Rough figures, taken from calculations and perturbed at random

approximate r2SCAN predicts that diffusion of interstitial Na in corundum aluminum oxide (q=+1) has a migration barrier (within the (0 0 1) plane) of 2.76 eV.